Estimated by a model fitted to DFT

Task: estimate the ML-predicted HSE06 result for Zn on C's site next to interstitial Cl in diamond.
Answer: defect-pair binding energy for Zn_C(-2) + Cl_i(+1) → Zn_C–Cl_i(-1) 3.97 eV

Task: estimate the ML-predicted HSE06 result for a nearest-neighbor pair of substitutional Ni on the Ga sublattice and a Mn_Ga substitution in zinc-blende GaAs.
Answer: neutral complex dissociation energy 0.21 eV

Q: What does ML-estimated HSE06 give for the Na_Ga substitutional defect with interstitial Co as its nearest neighbour in wurtzite GaN [P63mc]?
A: The binding energy associated with Na_Ga(-2) + Co_i(+1) → Na_Ga–Co_i(-1) is 1.6 eV.

Task: estimate the ML-HSE06 result for Te substituting for O and N substituting for O on neighbouring sites in HfZrO4 [Pc] (an ordered alloy).
Answer: association energy for N_O(-1) + Te_O(-2) → N_O–Te_O(-3) 0.06 eV

Q: What does surrogate HSE06 give for a Be_Mg substitution next to interstitial C in rock-salt MgO?
A: The binding energy (positive if they attract) (Be_Mg(0) + C_i(+2) → Be_Mg–C_i(+2)) is 2.58 eV.

Q: What does estimated HSE06 give for Ti substituting for Hf paired with a W_Hf substitution in polar orthorhombic HfO2?
A: The binding energy (positive if they attract) (Fermi level at mid-gap) is 0.25 eV.

Task: estimate the ML-estimated HSE06 result for a single P atom replacing O directly beside substitutional Ge on the In site in bixbyite In2O3.
Answer: fixed-charge binding energy (q = +2) 0.76 eV

Q: What does estimated HSE06 give for one Cu atom in an interstitial position in the first coordination shell of the Be interstitial in 3C-SiC?
A: The neutral complex dissociation energy is 1.57 eV.